1. Ni$_2$AgSe$_4$ (#227): ML-r2SCAN meta-GGA plasma energy 2.78 eV
2. TaH$_3$ (#223): ML-r2SCAN meta-GGA predicted bandgap 0.00 eV
3. Mo(110)/Hf-terminated SrHfO$_3$(010) (orthorhombic perovskite structure): ML-r2SCAN+rVV10 with HSE06 band edges E$_c$ − E$_F$ at the interface 1.94 eV
4. InGaAs (In content 43.75%)/In$_{0.0625}$Al$_{0.875}$Ga$_{0.0625}$P (substrate: AlP(001)): ML-HSE06 + spin-orbit coupling (remark: this method failed a lab check) CBO (In$_{0.0625}$Al$_{0.875}$Ga$_{0.0625}$P relative to In$_{0.4375}$Ga$_{0.5625}$As) 0.01 eV